Surrogate-model predictions

cubic GaAs, Si incorporated on the Ga sublattice next to interstitial vanadium | ML-HSE06 hybrid DFT (remark: shallow levels aren't counted) | trap level Et − Ev (+/2+) 0.76 eV
molybdenite (MoS2) (P63/mmc), Al on the Mo sublattice next to Se occupying one S site | ML-predicted HSE06 (remark: shallow levels aren't counted) | transition level for -2/-3 relative to the VBM 1.05 eV
wurtzite AlN, Ca_Al substitutional defect with a single Re atom replacing Al as its nearest neighbour | estimated HSE06 | binding energy (positive if they attract) (Fermi level at the conduction band's bottom) -0.31 eV
CaF2 (Fm-3m), Cl on F's site next to a vacancy of Ca | surrogate HSE06 (remark: shallow levels aren't counted) | location of ε(+1/0) above the valence band edge 1.82 eV
tetragonal SrTiO3, Sc occupying one Ti site in the first coordination shell of the Be-on-Ti substitution | ML-predicted HSE06 | binding energy for Be_Ti(0) + Sc_Ti(-1) + h⁺ → Be_Ti–Sc_Ti(0) 0.43 eV
GeO2 (P42/mnm), interstitial Mo atom with charge +3, rutile | surrogate HSE06 | long-range migration barrier 2.25 eV
ZrSiO4 (I41/amd), nearest-neighbor pair of interstitial N and a K interstitial | surrogate HSE06 (remark: shallow levels aren't counted) | position of the +3/+2 level above the VBM 1.43 eV
4H-SiC, Ag_C-O_C complex | ML-HSE06 (remark: shallow levels aren't counted) | +1/0 charge-state transition energy above the VBM 1.42 eV